# Machine-learning estimates for known or invented materials (not simulated directly)

According to ML-r²SCAN, largely disordered LuPt deposited on amorphous Al2O3, with 7 O/nm² at the interface (remark: a learned potential made the glass; this method failed a lab check) has an effective work function of 4.02 eV. At the ML-r2SCAN+rVV10 with HSE06 band edges level, the In2O3(11−20) (corundum type)/Rh(001) interface shows an electron barrier of -0.25 eV. At the ML-r²SCAN level, the Mg–Ca exchange defect in ordered Sr0.25Ca0.75Mg (space group P4/mmm) (charge: 0) shows an energy to exchange two nearby atoms of 0.48 eV. At the ML-r²SCAN level, GaAs(001) covered by Au2Bi shows an interface energy of 0.50 J/m². At the ML-PBE0 level, La2O2(O2) (space group Amm2) shows a predicted band gap of 5.51 eV. At the ML-r²SCAN level, the (111) surface of Ni2Pd5Ir (space group C2) shows a work function of 4.76 eV. At the ML-HSE06 level, S(Mo) in OsMoS4 (space group Amm2) (remark: further charges may be stable) shows a transition level above valence band (0/-1) of 0.76 eV. At the ML-r2SCAN+rVV10 level, a-Al-Ba-O (cation ratio Al:Ba = 72:28) (remark: a learned potential made the glass) shows a density of 3.83 g/cm³.